Predictions of a model fitted to DFT for known or invented materials (not simulated directly):

compound  functional  remark  result
Pm-3m BaZrO3(100) on Fm-3m MgSe(100)  ML-r2SCAN+rVV10 with HSE06 band edges  -  VBM of BaZrO3 relative to MgSe -2.57 eV
P-3m1 MgBr2(0001) on Fd-3m La2Hf2O7(110)  ML-r2SCAN+rVV10 with HSE06 band edges  -  VBM of MgBr2 relative to La2Hf2O7 -1.52 eV
Pnma TcP3(100) on I-42d CuInSe2(101)  ML-r2SCAN+rVV10 with HSE06 band edges  -  VBM of TcP3 relative to CuInSe2 0.07 eV
hexagonal MoS2(0001) deposited on K2SiF6(111)  ML-r2SCAN+rVV10 with HSE06 band edges  -  VBM of MoS2 relative to K2SiF6 4.14 eV
Bi2Se3(0001) deposited on Cu3TaSe4(100)  ML-r2SCAN+rVV10 with HSE06 band edges  -  VBM of Bi2Se3 relative to Cu3TaSe4 -0.46 eV
ZnGa2O4(111) deposited on LaOF(101)  ML-r2SCAN+rVV10 with HSE06 band edges  -  VBM of ZnGa2O4 relative to LaOF 0.01 eV
InGaP2(001) [zincblende (100)] deposited on SiO2(100) (I-42d), coincidence cell 2  ML-r2SCAN+rVV10 with HSE06 band edges  -  VBM of InGaP2 relative to SiO2 3.81 eV
Pnma NaMgF3(010) on Pnma GeSe(001)  ML-r2SCAN+rVV10 with HSE06 band edges  -  VBM of NaMgF3 relative to GeSe -4.81 eV
SnS2(0001) deposited on PbSb2O6(11-20), coincidence cell 3  ML-r2SCAN+rVV10 with HSE06 band edges  -  VBM of SnS2 relative to PbSb2O6 0.11 eV
CaS(100) deposited on BaS(100)  ML-r2SCAN+rVV10 with HSE06 band edges  -  VBM of CaS relative to BaS 0.07 eV
XeF3(10-1) deposited on KPrS2(0001)  ML-r2SCAN+rVV10 with HSE06 band edges  4f levels left out  VBM of XeF3 relative to KPrS2 -2.74 eV
ScNiSb(100) deposited on YInO3(10-10)  ML-r2SCAN+rVV10 with HSE06 band edges  -  VBM of ScNiSb relative to YInO3 3.36 eV
BiScO3(010) deposited on RbO(001)  ML-r2SCAN+rVV10 with HSE06 band edges  -  VBM of BiScO3 relative to RbO -2.57 eV
MgO(100) deposited on AgGaS2(110)  ML-r2SCAN+rVV10 with HSE06 band edges  -  VBM of MgO relative to AgGaS2 -1.08 eV
P42/mnm MgF2(100) on P-3m1 SrMg2As2(10-11)  ML-r2SCAN+rVV10 with HSE06 band edges  -  VBM of MgF2 relative to SrMg2As2 -6.77 eV
cubic CdS(110) deposited on MgSc2S4(110)  ML-r2SCAN+rVV10 with HSE06 band edges  -  VBM of CdS relative to MgSc2S4 0.29 eV
Ar(100) deposited on ZnO(11-20)  ML-r2SCAN+rVV10 with HSE06 band edges  -  VBM of Ar relative to ZnO -4.37 eV
KLaO2(0001) deposited on PrSF(001)  ML-r2SCAN+rVV10 with HSE06 band edges  4f levels left out  VBM of KLaO2 relative to PrSF 1.79 eV
AgInSe2(101) deposited on BaS3(100), coincidence cell 2  ML-r2SCAN+rVV10 with HSE06 band edges  -  VBM of AgInSe2 relative to BaS3 0.55 eV
ZnSe(100) deposited on Ca4Bi2O(001), coincidence cell 2  ML-r2SCAN+rVV10 with HSE06 band edges  -  VBM of ZnSe relative to Ca4Bi2O -1.76 eV
SrTe(100) deposited on BaMg2Sb2(10-11)  ML-r2SCAN+rVV10 with HSE06 band edges  -  VBM of SrTe relative to BaMg2Sb2 -0.90 eV
ThCu2P2(10-11) deposited on Ba3In2O6(001)  ML-r2SCAN+rVV10 with HSE06 band edges  -  VBM of ThCu2P2 relative to Ba3In2O6 2.26 eV
LaNbO4(010) deposited on SrHfO3(101)  ML-r2SCAN+rVV10 with HSE06 band edges  -  VBM of LaNbO4 relative to SrHfO3 -0.65 eV
NaErS2(10-14) deposited on HfGeTe4(010)  ML-r2SCAN+rVV10 with HSE06 band edges  4f levels left out  VBM of NaErS2 relative to HfGeTe4 -1.13 eV